Estimated by a model fitted to DFT

formula	method	remark	separation work [J m-2]
Ni$_2$Si(001) [Pnma]/MgBe$_2$N$_2$(0001) [P-3m1] interface	ML-predicted r²SCAN+rVV10	this method failed a lab check: work of separation	1.52
ZrIr$_3$(111) [Pm-3m]/SeO$_2$(100) [P4$_2$/mbc] interface	ML-predicted r²SCAN+rVV10	this method failed a lab check: work of separation	1.79
Nb$_3$Sn(100) [Pm-3n]/Nb$_2$GaC(0001) [P6$_3$/mmc] interface	ML-predicted r²SCAN+rVV10	-	4.37
P-31c Ti6O(10-10) on P4/nmm BaHCl(001)	ML-predicted r²SCAN+rVV10	this method failed a lab check: work of separation	0.82
WC(112̄0) (P6̄m2) on K₂PtCl₆(100) (Fm3̄m)	ML-predicted r²SCAN+rVV10	this method failed a lab check: work of separation	0.95
P4/nmm AgLaOS(001) on Fm-3m LiI(110)	ML-predicted r²SCAN+rVV10	-	0.82
TaN(100) [Fm-3m]/VIr$_3$(100) [Pm-3m] interface	ML-predicted r²SCAN+rVV10	-	4.53
P-3m1 Ti2O(10-10) on I-42d AgAlTe2(101)	ML-predicted r²SCAN+rVV10	this method failed a lab check: work of separation	2.46